Machine-learning estimates, not calculations

HfO₂ in Pca2₁, complex of a silver atom occupying a hafnium lattice site and a phosphorus atom occupying an oxygen lattice site; ML-DFT-HSE06 (remark: shallow levels aren't counted); transition level above valence band (-2/-4): 3.37 eV